# Properties predicted by machine learning for possibly hypothetical materials (not simulated directly)

Formula	Symmetry	Case	Method	Remark	Result
a-HfO2 covered by Mo3Os	-	-	ML-DFT-r2SCAN	a learned potential made the glass; this method failed a lab check	gate electrode EWF 3.92 eV
InAs/In0.25Ga0.75As0.5625Sb0.4375 on In0.125Al0.875Sb(001)	-	-	ML-HSE06 with spin–orbit coupling	this method failed a lab check	valence band lineup (InAs measured from In0.25Ga0.75As0.5625Sb0.4375) -0.39 eV
Cu2SnTe3(010)/MgAl2O4(110)	-	-	ML-r2SCAN+rVV10 with HSE06 band edges	this method failed a lab check	Schottky barrier to the conduction band 3.48 eV
rhombohedral Pr6WO12(21-31) slab	R-3	-	ML-r2SCAN+rVV10	-	surface energy σ 1.03 J m-2
trigonal RaMg2As2	P-3m1	-	ML-r2SCAN and r2SCAN+rVV10	-	static dielectric constant κ 14.3
rhombohedral ThPF(0001) slab	R-3m	-	ML-r2SCAN+rVV10	-	ionization potential (IP) 4.02 eV
hexagonal Li2LaPt3	P6/mmm	neutral V(Pt), Pt-rich limit	ML-DFT-r2SCAN	-	formation energy 2.24 eV
triclinic C19H16FeOS	P1	Mo(S)	ML-DD-RSH-CAM	further charges may be stable	transition level ε(+/0) measured from the VBM 1.94 eV
monoclinic LiInW2O8 (lithium indium tungstate)	C2/c	N(O)	an ML model of the study of a defect (r2SCAN, against HSE06's band edges)	further charges may be stable	mid-gap defect formation energy in the most favourable chemical-potential limit 2.62 eV
trigonal Ca3IrZn2	P3m1	-	ML-DFT-r2SCAN	-	bulk modulus B0 33.4 GPa
Al(111)/Cs2S(001) interface	-	-	ML-r2SCAN+rVV10	this method failed a lab check	interfacial work of separation 0.51 J m-2
amorphous SiO2-Na2O (molar ratio 93:7)	-	-	ML-DFT-r2SCAN	a learned potential made the glass	static relative permittivity 4.52